Properties predicted by machine learning for materials that may not exist.

## I-42d AgAlS2(101) on F-43m ScPdSb(100), fit 3
ML-r²SCAN+rVV10 with HSE06 band edges results
VBM of the film relative to the substrate: -2.08 eV

## Fm-3m KCl(110) on F-43m InP(111)A, fit 2
ML-r²SCAN+rVV10 with HSE06 band edges results
VBM of the film relative to the substrate: -3.40 eV

## hafnium disulfide (0001)/copper indium sulfide (101) heterostructure
ML-r²SCAN+rVV10 with HSE06 band edges results
VBM of the film relative to the substrate: -0.84 eV

## barium bismuthate (111)/RbLaS₂(101̄4) heterostructure, coincidence cell 2
ML-r²SCAN+rVV10 with HSE06 band edges results
VBM of the film relative to the substrate: 0.38 eV